As discussed, the ML-estimated electronic dielectric constant of IF3 (iodine trifluoride) is 3.1. As discussed, the ML-estimated lattice thermal conductivity of TbPt2Cd is 4.12 W/(m K). As discussed, the ML-estimated band gap of HoCuO3 is 1.29 electron volts. As discussed, the ML-estimated band gap of Na0.05K0.95Zn4P3 is 1.62 electron volts. As discussed, the ML-estimated band gap of CaP2V2O11 is 2.79 electron volts. As discussed, the ML-estimated band gap of Rb3Zr4Cu2F23 is 4.43 electron volts. As discussed, the ML-estimated band gap of Cs3Ta2AsO11 is 4.42 electron volts. As discussed, the ML-estimated Young modulus of Fe2AlSi0.6B1.4 is 299 GPa. As discussed, the ML-estimated shear modulus G of Cd2Sn is 13 GPa. As discussed, the ML-estimated low-frequency dielectric constant of Ca4La2NdSm3O13 is 18.1. As discussed, the ML-estimated shear modulus G of Nb2P0.58As0.42C is 120 GPa. As discussed, the ML-estimated heat conductivity of trigonal K3Bi2I6Cl3 (P-3m1, #164) is 0.316 W/m·K. As discussed, the ML-estimated formation enthalpy of orthorhombic BaY2CdO5 (Pnma, #62) is -3.16 eV per atom. As discussed, the ML-estimated formation enthalpy of Nd2Se4O11 is -1.81 eV per atom. As discussed, the ML-estimated elastic constant C44 of Pb3ZnNb1.8Ta0.2O9 is 57 GPa. As discussed, the ML-estimated highest optical phonon frequency of Rb2Bi2Ti3O10 is 931 cm⁻¹.